Estimated by a model fitted to DFT

hexagonal Ti3Al (20-21) with a TaN (10-10) [P-62m] overlayer by ML-estimated r²SCAN+rVV10 -> separation work 5.3 J/m^2
orthorhombic Ba2ZnAs2 (010) with a tetragonal BaNb7O9 (001) overlayer by ML-estimated r²SCAN+rVV10 (remark: this method failed a lab check: work of separation) -> separation work 0.8 J/m^2
tetragonal CuInSe2 (110) with a monoclinic TaTe2 (20-1) overlayer by ML-estimated r²SCAN+rVV10 (remark: this method failed a lab check: work of separation) -> separation work 0.3 J/m^2
cubic BaSe (100) with a hexagonal CdBr2 (0001) [4H polytype] overlayer by ML-estimated r²SCAN+rVV10 -> separation work 0.3 J/m^2
cubic CdSe (100) with an orthorhombic CaCl2 (100) overlayer by ML-estimated r²SCAN+rVV10 -> separation work 0.4 J/m^2
orthorhombic GeSe (100) with a cubic HfPdSn (110) overlayer by ML-estimated r²SCAN+rVV10 -> separation work 1.3 J/m^2
cubic Cs2GeF6 (111) with a rhombohedral CrGeTe3 (0001) overlayer by ML-estimated r²SCAN+rVV10 -> separation work 0.2 J/m^2
cubic CuI (100) with a tetragonal SnO (001) overlayer by ML-estimated r²SCAN+rVV10 -> separation work 0.4 J/m^2
rhombohedral BaSnF6 (11-20) with a hexagonal Tc (0001) overlayer by ML-estimated r²SCAN+rVV10 (remark: this method failed a lab check: work of separation) -> separation work 0.7 J/m^2
tetragonal TiAl (101) with a trigonal TiTe2 (0001) overlayer by ML-estimated r²SCAN+rVV10 -> separation work 1.2 J/m^2
Pm-3m SmRh(100) on Fm-3m Rb2PtCl6(111) by ML-estimated r²SCAN+rVV10 (remark: this method failed a lab check: work of separation) -> separation work 1.9 J/m^2
rhombohedral Bi2Te3 (0001) with a tetragonal GeO2 (100) overlayer by ML-estimated r²SCAN+rVV10 -> separation work 0.2 J/m^2